Pt(110) contact to single-layer TiS3
functional: ML-r2SCAN+rVV10 with HSE06 band edges
remark: this method failed a lab check
electron barrier: 0.23 eV

Al(110) contact to single-layer WSSe (Se side down)
functional: ML-r2SCAN+rVV10 with HSE06 band edges
remark: this method failed a lab check
electron barrier: 0.69 eV

NiAl(110) contact to single-layer h-BN
functional: ML-r2SCAN+rVV10 with HSE06 band edges
remark: this method failed a lab check
electron barrier: 3.43 eV

Ca2N contact to single-layer MoSe2
functional: ML-r2SCAN+rVV10 with HSE06 band edges
remark: this method failed a lab check
electron barrier: 0.53 eV

monolayer SnSe on Cu(111)
functional: ML-r2SCAN+rVV10 with HSE06 band edges
remark: this method failed a lab check
electron barrier: 0.71 eV

NbS2 contact to single-layer Bi2Se3
functional: ML-r2SCAN+rVV10 with HSE06 band edges
remark: this method failed a lab check
electron barrier: 0.52 eV

monolayer GeS on CoSi2(111)
functional: ML-r2SCAN+rVV10 with HSE06 band edges
remark: this method failed a lab check
electron barrier: 1.29 eV

monolayer SnSe2 on graphite
functional: ML-r2SCAN+rVV10 with HSE06 band edges
remark: this method failed a lab check
electron barrier: 0.19 eV

Sn(101) contact to single-layer GaS
functional: ML-r2SCAN+rVV10 with HSE06 band edges
remark: this method failed a lab check
electron barrier: 0.62 eV

NiSi2(111) contact to single-layer antimonene
functional: ML-r2SCAN+rVV10 with HSE06 band edges
remark: this method failed a lab check
electron barrier: 0.89 eV

ZrC(100) contact to single-layer PtSe2
functional: ML-r2SCAN+rVV10 with HSE06 band edges
remark: this method failed a lab check
electron barrier: 0.49 eV

Sn(100) contact to single-layer h-BN
functional: ML-r2SCAN+rVV10 with HSE06 band edges
remark: this method failed a lab check
electron barrier: 2.83 eV